{"formula": "FeFMg", "sg": "P4/nmm", "xc": "ML-r²SCAN", "ε2^inter(2 eV)": 9.0}
{"formula": "YPd₂B₂", "sg": "I4/mmm", "xc": "ML-r²SCAN", "ε2^inter(3 eV)": 7.54}
{"formula": "ZnGeTeO6", "sg": "P42nm", "case": "at 300 K", "xc": "ML-r²SCAN", "κL,c [W/m-K]": 16.4}
{"formula": "Sc3SnTa4", "sg": "Pm", "xc": "ML-r2SCAN+rVV10", "net magnetization [μ_B/atom]": 0.001}